Properties predicted by machine learning for materials that may not exist (not calculations).

ML-r2SCAN meta-GGA run on amorphous ZrO2 covered by Lu (remark: a learned potential made the glass; this method failed a lab check) finished: effective work function = 3.60 eV
ML-r2SCAN meta-GGA run on amorphous ZrO2 covered by crystalline Nb3VN4, with 7 interfacial O atoms per nm² (remark: a learned potential made the glass; this method failed a lab check) finished: effective work function = 4.99 eV
ML-r2SCAN meta-GGA run on amorphous SiO2 covered by Lu3Zn (remark: a learned potential made the glass; this method failed a lab check) finished: effective work function = 3.36 eV
ML-r2SCAN meta-GGA run on amorphous SiO2 covered by PtSi (remark: a learned potential made the glass; this method failed a lab check) finished: effective work function = 4.52 eV